Surrogate-model predictions

| Compound | Space group | System | Theory | Remark | Result |
|---|---|---|---|---|---|
| wurtzite GaN | - | Ta_Ga-Te_N pair | surrogate HSE06 | - | binding energy (Fermi level at mid-gap) -0.93 eV |
| rock-salt MgO | - | Ge substituting for Mg in the first coordination shell of a single F atom replacing O | ML-HSE06 | shallow levels aren't counted | +1/-1 thermodynamic level below the CBM 1.03 eV |
| baddeleyite-type HfO2 | - | complex of a single As atom replacing O and interstitial F at nearest-neighbour separation | ML-estimated HSE06 | - | charge-conserving binding energy for As_O(-1) + F_i(-1) → As_O–F_i(-2) 0.27 eV |
| β-Ga2O3 | - | complex of Zn on the Ga site and a Na atom at an interstitial site | ML-estimated HSE06 | - | binding energy of the neutral pair 3.92 eV |
| bulk 2H-WSe2 | - | nearest-neighbor pair of a cobalt atom at an interstitial site and a niobium atom occupying a tungsten site | estimated HSE06 | - | binding energy for Nb_W(-1) + Co_i(+1) → Nb_W–Co_i(0) 0.5 eV |
| bixbyite Y2O3 | - | N_i defect paired with the Si-on-Y substitution at nearest-neighbour distance | ML-predicted HSE06 | shallow levels aren't counted | E(-1/-2) − E_VBM 3.94 eV |
| 4H-SiC | - | complex of substitutional O on the Si site and Cr on the Si sublattice at nearest-neighbour separation | surrogate HSE06 | - | energy released by the reaction Cr_Si(0) + O_Si(+2) → Cr_Si–O_Si(+2) 0.48 eV |
| ZnTe | F-43m | Mo interstitial in the +1 charge state, zinc-blende | ML-estimated HSE06 | - | activation energy for migration 1.09 eV |